# Values estimated by a neural network (not first-principles results)

We ran ML-HSE06 on the (114) surface of BeSiAs2 [I-42d] (from the bulk band edges) and found that its E_vac − E_VBM is 5.58 eV. We ran ML-r²SCAN+rVV10 with HSE06 band edges on Cs2TeCl6 (111)/La2SiO5 (100) and found that its valence band offset of Cs2TeCl6 with respect to La2SiO5 is -0.38 eV. We ran ML-r2SCAN on Gd2Mo2N3 [Pmma, orthorhombic] and found that its bulk modulus B0 is 202 GPa. When Al3Ga8Be [Amm2] is calculated with ML-PBEsol, the ΔHf is 0.07 eV atom⁻¹. We ran ML-r²SCAN+rVV10 on two-layer Mg2Tl2Se5 (remark: this method failed a lab check) and found that its work of separation W_sep is 0.284 J/m2. When a (101) slab of BaCu6Ge2 [P4/mmm, tetragonal] is calculated with ML-r2SCAN, the specific surface energy is 1.05 J/m2. We ran ML-r2SCAN on amorphous LaNbSiOx (La:Nb:Si = 69:20:11) (remark: a learned potential made the glass) and found that its static dielectric constant is 22.7. When a (401) slab of NaAl3O4 [C2/m, monoclinic] is calculated with ML-r2SCAN, the specific surface energy is 1.06 J/m2.